compound, theory, remark, W_sep [J m⁻²]
Ag(001) on BaWO4(001) (scheelite structure), ML-r²SCAN+rVV10, this method failed a lab check, 0.49
RuAl(110)/Ni2Si(100) (Co2Si type), ML-r²SCAN+rVV10, this method failed a lab check, 3.92